Estimated by a model fitted to DFT

2H-WSe2 (P63/mmc), Hf_W-Li_i complex by surrogate HSE06 -> binding energy (positive if they attract) (Hf_W(-2) + Li_i(+1) → Hf_W–Li_i(-1)) 0.88 eV
wurtzite GaN, Mn substituting for Ga paired with Se in place of one N atom by ML-estimated HSE06 -> binding energy (positive if they attract) (Mn_Ga(+1) + Se_N(+1) → Mn_Ga–Se_N(+2)) 0.03 eV
monoclinic ZrO2, nearest-neighbor pair of an O atom at an interstitial site and interstitial F by ML-estimated HSE06 -> energy released by the reaction F_i(0) + O_i(+1) → F_i–O_i(+1) 1.04 eV
diamond (C), Ge occupying one C site immediately neighbouring a single Sr atom replacing C by ML-predicted HSE06 -> energy lowering upon pairing, Ge_C(0) + Sr_C(+2) → Ge_C–Sr_C(+2) 1.77 eV
monoclinic HfO2, Ca_Hf-Se_O pair by ML-predicted HSE06 -> energy released by the reaction Ca_Hf(0) + Se_O(+4) → Ca_Hf–Se_O(+4) 2.92 eV
β-Ga2O3 (C2/m), single C atom replacing O in the first coordination shell of the N_O substitutional defect by ML-HSE06 -> complex binding energy with E_F at mid-gap 2.88 eV
4H-SiC, F on C's site next to Zn on Si's site by ML-estimated HSE06 -> binding energy (Fermi level at mid-gap) 3.24 eV
litharge-type SnO, Ga on Sn's site next to Ge on Sn's site by estimated HSE06 -> binding energy (positive if they attract) (Fermi level at the conduction band's bottom) 0 eV